Estimates, from a fitted model

For each compound: ML-estimated volume per atom [Å³]; ML-estimated thermal conductivity κ [W/(m K)]
W4GaLi2Rb3O16 | 15.3 1.22
filled skutterudite Co4LaP12 | 14.3 9.4
PdCsAs2S7 | 26 1.52
H9MoC3SFO | 10.0 1.89
Mn2IF3 | 18.5 2.04
Ba2SO4 | 17.5 1.69
P7H7Cl2ZnSO (P-1) | 16.7 1.54
Tl3NaGa2O8 | 12.8 3.00
MgEr2SrS5 | 22 1.33
H9YBr3N3 | 13.7 1.43
GaBi4Se8 | 28 0.484
Rh4Si0.15Ge0.85O8 | 10.5 7.5
InAgAs2O7 | 13.5 2.90
Li2GeAu0.9Te0.1 | 15.5 22.2
Al3H14As2O15F3 | 8.8 1.92
SrGe2I2 | 33 0.84
Rh7Al16Sc6 (Fm-3m) | 15.9 6.0
Nb3Sb2 | 20 5.6
Tm1.92Dy0.08CuTe2S2O14 | 13.2 2.10
Zn3EuH6O6F3 | 9.9 2.59
Bi3Mn2Er3O13 | 13.1 1.36
ZnGd2S4 | 23 1.82
Pt7Ru | 14.9 40.1
Si3In2 | 21 10.8
BaMn0.7Sr0.3O2 | 16.8 1.55
RbCuIO3 (P21/c) | 19.3 1.45
Ag3CoKC3O6 | 14.8 1.03
Mo6NaCl13 | 24 1.10
Mn2.02Fe0.98Sn | 14.8 5.3
Nb2S2.94W0.06O14 (Pna21) | 13.9 3.80
Rh2(WO4)3 | 15.2 5.8
KHCSe2O4F2 | 14.6 0.94